Values estimated by a neural network (not simulated directly).

When Co1 Fe7 In2 Ru2 Si4 (space group P2_1/m) is calculated with ML-DFT (r2SCAN), the reflectivity at the dip wavelength is 47.1 %.
We ran ML-DFT (r2SCAN) on BaMg2In4 (space group I4/mmm) and found that its reflectivity at the dip wavelength is 67.4 %.
When Ca8 Ga7 In21 Pd2 Sn6 (space group Cm) is calculated with ML-DFT (r2SCAN), the reflectivity at the dip wavelength is 65.7 %.
We ran ML-DFT (r2SCAN) on Ge2 Mg1 Ni2 Sr1 (space group C2/m) and found that its reflectivity at the dip wavelength is 33.9 %.
We ran ML-DFT (r2SCAN) on Mn9 Ni1 Pt1 Sn7 (space group I4mm) and found that its reflectivity at the dip wavelength is 48.4 %.
When C2 In1 S1 V4 (space group I-4m2) is calculated with ML-DFT (r2SCAN), the reflectivity at the dip wavelength is 44.7 %.
We ran ML-DFT (r2SCAN) on Bi4 Ca1 Hf3 (space group Fmmm) and found that its reflectivity at the dip wavelength is 44.1 %.
We ran ML-DFT (r2SCAN) on Nd2Zn5HgGe3Pd6 (space group P2/m) and found that its reflectivity at the dip wavelength is 43.6 %.
We ran ML-DFT (r2SCAN) on Mg1 Pd1 Ti1 Y1 (space group F-43m) and found that its reflectivity at the dip wavelength is 36.3 %.
When YZn11Ga2Fe2Cu4 (space group R3m) is calculated with ML-DFT (r2SCAN), the reflectivity at the dip wavelength is 58.4 %.
We ran ML-DFT (r2SCAN) on Co1 Ge4 (space group I4/mmm) and found that its reflectivity at the dip wavelength is 53.9 %.
When Pd7 Ta1 Ti1 Zn2 (space group P4/mmm) is calculated with ML-DFT (r2SCAN), the reflectivity at the dip wavelength is 54.8 %.
When Ir1 Ru1 Zn2 (space group Ima2) is calculated with ML-DFT (r2SCAN), the reflectivity at the dip wavelength is 53.2 %.
When Ag2 In5 Mg4 (space group P2/m) is calculated with ML-DFT (r2SCAN), the reflectivity at the dip wavelength is 78.6 %.
When ScGdLaAu (space group F-43m) is calculated with ML-DFT (r2SCAN), the reflectivity at the dip wavelength is 49.0 %.
We ran ML-DFT (r2SCAN) on Pd2 Sb1 Sr5 (space group I4/mcm) and found that its reflectivity at the dip wavelength is 32.4 %.
We ran ML-DFT (r2SCAN) on Ba3 Ge2 Ir4 (space group C2/m) and found that its reflectivity at the dip wavelength is 42.6 %.
We ran ML-DFT (r2SCAN) on Ga9Fe5Ni18Rh (space group P-3m1) and found that its reflectivity at the dip wavelength is 48.7 %.
When Hf3 O1 Zr1 (space group P4/mmm) is calculated with ML-DFT (r2SCAN), the reflectivity at the dip wavelength is 49.8 %.
When Yb3Al3Cu22Pd13 (space group Imm2) is calculated with ML-DFT (r2SCAN), the reflectivity at the dip wavelength is 54.7 %.
When B2 La1 O6 Sr1 (space group C2/c) is calculated with ML-DFT (r2SCAN), the reflectivity at the dip wavelength is 2.5 %.
We ran ML-DFT (r2SCAN) on Si2 Tb1 W2 (space group I4/mmm) and found that its reflectivity at the dip wavelength is 46.3 %.
We ran ML-r2SCAN+rVV10 on In4 Sb1 Te2 (space group I4_1/amd) and found that its reflectivity at the dip wavelength is 50.4 %.
When Al1 Ir5 Zr4 (space group P4/mmm) is calculated with ML-DFT (r2SCAN), the reflectivity at the dip wavelength is 43.7 %.